Approximate values: calculated results with some random noise added.

Within the approximate DFT-r2SCAN approximation, the lowest obtained energy ΔE_min at 4.6 Å defect spacing and charge +1, measured from the closest-pair configuration for V_S-Re_W in 2H-tungsten(IV) sulfide takes the value about 0.0 eV.
The lowest obtained energy ΔE_min at 3.3 Å defect spacing and charge +1, measured from the closest-pair configuration that approximate DFT-r2SCAN assigns to Si_Ga-S_O in β-gallia is -0.23 eV.
Next is Sc_Hf-F_O in ferroelectric orthorhombic hafnium dioxide, where approximate DFT-r2SCAN puts the lowest obtained energy ΔE_min at 3.52 Å defect spacing and charge 0, measured from the closest-pair configuration at about 0.3 eV.
Note that the approximate DFT-r2SCAN lowest obtained energy ΔE_min at 4.78 Å defect spacing and charge 0, measured from the closest-pair configuration for Zr_In-N_O in bixbyite indium sesquioxide (Ia-3, no. 206) is 0.50 eV.
The value we adopt for the approximate DFT-r2SCAN lowest obtained energy ΔE_min at 3.61 Å defect spacing and charge 0, measured from the closest-pair configuration of V_O-Mg_Zr in monoclinic zirconium oxide (P21/c, no. 14) is 0.78 eV.
If approximate DFT-r2SCAN is used for V_O-Nb_Hf in baddeleyite-type hafnium dioxide, the resulting lowest obtained energy ΔE_min at 4.52 Å defect spacing and charge +3, measured from the closest-pair configuration is -0.1 eV.
For V_O-Sn_In in bixbyite indium sesquioxide (Ia-3, no. 206), approximate DFT-r2SCAN gives the lowest obtained energy ΔE_min at 4.03 Å defect spacing and charge +3, measured from the closest-pair configuration as about -0.34 eV.
Here the lowest obtained energy ΔE_min at 3.61 Å defect spacing and charge 0, measured from the closest-pair configuration for C_B-Be_B in c-boron nitride is given by approximate DFT-r2SCAN as about 0.30 eV.
Here the lowest obtained energy ΔE_min at 3.61 Å defect spacing and charge 0, measured from the closest-pair configuration for Ta_Sn-N_O in rutile tin(IV) oxide (P42/mnm, no. 136) is given by approximate DFT-r2SCAN as about 0.5 eV.
The lowest obtained energy ΔE_min at 3.73 Å defect spacing and charge +2, measured from the closest-pair configuration that approximate DFT-r2SCAN assigns to F_N-B_Ga in GaN (gallium mononitride) is 1.2 eV.
